Surrogate-model predictions

Compound, System, Theory, Result
tetragonal ZrO2, Mg_Zr + V_Zr complex [-6], ML-estimated r2SCAN, diffusion barrier 2.62 eV
wurtzite GaN, C at a site normally held by Ga as a nearest neighbour of F at a site normally held by N, ML-estimated HSE06, binding energy for all-neutral constituents 2.12 eV